Estimates, from a fitted model

# ML-estimated Debye temperature [K]; ML-estimated room-temperature thermal conductivity [W/(cm K)]; ML-estimated bulk modulus B [GPa]; ML-estimated enthalpy of formation ΔH_f [eV atom⁻¹]; ML-estimated highest optical phonon frequency [cm⁻¹]
LuCoN = 357, 0.065, 190, -1.15, 623
Au<sub>2</sub>FeB<sub>2</sub> = 272, 0.148, 190, 0.04, 692
TiAl<sub>0.2</sub>Au<sub>0.8</sub>In (F-43m, No. 216) = 262, 0.0225, 120, -0.37, 278
Ba3LiCo4SbAs4 = 267, 0.0339, 60, -0.68, 331
TbHg2 = 185, 0.185, 72, -0.53, 131
Cr0.9Fe0.1SBr = 239, 0.0316, 21, -0.93, 389
Nb<sub>3</sub>RhTe<sub>6</sub> = 192, 0.0182, 61, -0.59, 259
Rh<sub>0.49</sub>Ru<sub>0.51</sub> = 483, 0.98, 280, 0.01, 222
V<sub>5</sub>Ni<sub>3</sub> = 446, 0.122, 200, -0.15, 342
YAsPd = 285, 0.0238, 110, -1.26, 208
Zr<sub>0.03</sub>Ta<sub>4.97</sub>Si<sub>3</sub> = 405, 0.180, 220, -0.57, 457
Li<sub>4</sub>H<sub>4</sub>Ir = 462, 0.196, 43, -0.45, 1290
Al<sub>5</sub>As<sub>3</sub>Se<sub>6</sub>Sr<sub>3</sub> = 259, 0.0165, 44, -1.34, 402
IrB<sub>2</sub> = 423, 0.386, 310, -0.17, 836
Sr<sub>2</sub>CuTe<sub>0.1</sub>Mo<sub>0.9</sub>O<sub>6</sub> (I4/m, No. 87) = 378, 0.0230, 130, -2.38, 819
Ti<sub>1.36</sub>Mn<sub>1.64</sub> = 437, 0.167, 130, -0.27, 326
Pb<sub>0.68</sub>Hf<sub>0.2</sub>Se<sub>0.8</sub>Te<sub>0.32</sub> = 168, 0.0066, 45, -0.70, 134
Ce<sub>2</sub>Re<sub>3</sub>Ge<sub>5</sub> = 268, 0.0272, 140, -0.50, 291
AgGe2P3 = 344, 0.0379, 80, -0.06, 416
GaEuPd = 197, 0.224, 74, -0.80, 203
SrNiSn (P-62m, No. 189) = 238, 0.090, 56, -0.49, 193
SrNi<sub>2</sub>Sb<sub>9</sub> = 232, 0.109, 69, -0.28, 212
Cu<sub>13</sub>Eu = 307, 0.90, 120, -0.06, 268
Lu<sub>0.96</sub>Y<sub>0.04</sub> = 183, 0.128, 48, -0.12, 144
Cu<sub>0.9</sub>Ni<sub>0.1</sub> = 354, 1.95, 150, -0.01, 262
InPTm (P-62m, No. 189) = 238, 0.150, 72, -1.00, 282
Nb<sub>3</sub>Ru<sub>7</sub> = 384, 0.227, 280, -0.17, 254
YIr<sub>2</sub>SiN (Cmcm, No. 63) = 296, 0.111, 210, -1.02, 695
Be13Ca = 1061, 0.55, 100, -0.07, 844
AsSiCd2 = 213, 0.0288, 58, -0.10, 350
Nb<sub>2</sub>Ni<sub>2</sub>GeO<sub>9</sub> = 527, 0.0236, 180, -2.23, 890
Yb<sub>2</sub>InS<sub>2</sub> = 219, 0.0141, 54, -1.77, 261